I-4 ZnIn2Te4(100) on F-43m ScNiSb(110) by ML-r2SCAN+rVV10 (remark: this method failed a lab check) -> work of separation W_sep 1.21 J/m2